## Li2NaCl3 [Pccn]
ML-r2SCAN+rVV10 results
ZPE: 34.9 meV atom⁻¹

## Sr3La8Cu2PtPb6 [Cmc21]
ML-r²SCAN results
universal anisotropic index: 0.231

## ScHf3Zn8 [R3m]
ML-r²SCAN results
longitudinal sound velocity vL: 4.72 km s⁻¹

## Rb3BeNb2TlBr12 [P-1]
ML-r2SCAN+rVV10 results
elastic stiffness C11: 25 GPa

## trigonal GaYTeO6 [P-31c, no. 163]
ML-r2SCAN shifted to the HSE06 gap results
nc(589 nm): 1.86

## trigonal Rh12Pd6Nb2Ta4C3 [P-3m1, no. 164]
ML-r²SCAN results
interband part of Im ε(ω) at a photon energy of 1 eV: 38.8

## monoclinic RuCoCr [P2_1/m, no. 11]
ML-r²SCAN results
real permittivity ε′ at 633 nm: -1.5

## monoclinic CaSb2O4 [C2/m, no. 12]
ML-r2SCAN+rVV10 results
elastic stiffness C13: 15 GPa